Machine-learning estimates for known or invented materials

Calculations on V$_4$Ir$_5$Ga (#123) with ML-r²SCAN yield a total solar absorptance of an opaque surface of 39 %.

With ML-r²SCAN, we obtain for Ba16Ga4Ni2BPd (P3m1) a total solar absorptance of an opaque surface of 49 %.

With ML-r²SCAN, we obtain for Au$_2$GaSi$_2$ (#11) a total solar absorptance of an opaque surface of 40 %.

With ML-r²SCAN, we obtain for Zr2ScVSbAs (I4/mmm) a total solar absorptance of an opaque surface of 47 %.

With ML-r²SCAN, we obtain for Hf$_4$IrC$_2$ (#63) a total solar absorptance of an opaque surface of 47 %.

Calculations on Mg3Zn8In8Pt (Cmmm) with ML-r²SCAN yield a total solar absorptance of an opaque surface of 16 %.

Calculations on Y$_5$SnS$_5$ (#12) with ML-r2SCAN+rVV10 yield a total solar absorptance of an opaque surface of 70 %.

With ML-r²SCAN, we obtain for Ca$_2$MgSn$_8$ (#123) a total solar absorptance of an opaque surface of 18 %.

Calculations on CaLa$_2$Fe$_2$PdAu (#12) with ML-r²SCAN yield a total solar absorptance of an opaque surface of 44 %.

With ML-r²SCAN, we obtain for Sr2Rh4Sn3Sb (P-4m2) a total solar absorptance of an opaque surface of 39 %.

Calculations on Mg$_{14}$PtCu (#38) with ML-r²SCAN yield a total solar absorptance of an opaque surface of 16 %.

With ML-r²SCAN, we obtain for TiPt$_6$Ga (#123) a total solar absorptance of an opaque surface of 39 %.

Calculations on Mg$_2$ZrIn$_2$ (#72) with ML-r²SCAN yield a total solar absorptance of an opaque surface of 40 %.

With ML-r²SCAN, we obtain for IrC$_4$ (#152) a total solar absorptance of an opaque surface of 54 %.

With ML-r²SCAN, we obtain for Zr$_6$Ir$_5$Os$_{10}$Pd$_4$W (#160) a total solar absorptance of an opaque surface of 38 %.

Calculations on Mg$_6$Zn$_6$SiPd$_3$ (#187) with ML-r²SCAN yield a total solar absorptance of an opaque surface of 26 %.